## CsKO₈Sn₂V₂ (Pnma, orthorhombic)
ML-DFT-r2SCAN results
electron band mass: 5.9 mₑ

## SrErO(CoO3) (Pnma)
ML-DFT-r2SCAN results
electron band mass: 1.60 mₑ

## Ag₂Cr₂S₄Se₄TiZr (C2, monoclinic)
ML-DFT-r2SCAN results
electron band mass: 1.72 mₑ

## Br₈Ca₂NiSr (P2/m, monoclinic)
ML-r2SCAN+U+rVV10 results
electron band mass: 19.5 mₑ

## AgCdInMgTe₄ (I4̄, tetragonal)
ML-r2SCAN+rVV10 results
electron band mass: 0.127 mₑ

## AgC₄F₂O₂ (P1̄, triclinic)
ML-DFT-r2SCAN results
electron band mass: 1.91 mₑ

## LaScO₃ (lanthanum scandium oxide) (Pcca, orthorhombic)
ML-DFT-r2SCAN results
electron band mass: 1.13 mₑ

## CdCsGeK (Cmcm, orthorhombic)
ML-DFT-r2SCAN results
electron band mass: 0.54 mₑ

## Ti5Ag2Bi2O14 (P21/m)
ML-r2SCAN+U results
electron band mass: 1.85 mₑ

## Ag2Sb2S5 (P-1)
ML-DFT-r2SCAN results
electron band mass: 0.55 mₑ

## F₆FrRbTe (P3, trigonal)
ML-DFT-r2SCAN results
electron band mass: 2.35 mₑ

## C₂H₉BKN (P2₁/c, monoclinic)
ML-r2SCAN, without spin-orbit coupling, over all directions results
electron band mass: 1.03 mₑ

## BaHO₄P₂Y₄ (R3, rhombohedral)
ML-DFT-r2SCAN results
electron band mass: 3.4 mₑ

## CaSnO₃ (calcium metastannate) (R3c, rhombohedral)
ML-HSE06 with spin-orbit coupling where it matters, over all directions results
electron band mass: 0.37 mₑ

## C₁₇H₁₅BrOMo (P2₁, monoclinic)
ML-r2SCAN+rVV10 results
electron band mass: 9.6 mₑ

## BaBiSbTe (R3m)
ML-r2SCAN+rVV10 results
electron band mass: 0.166 mₑ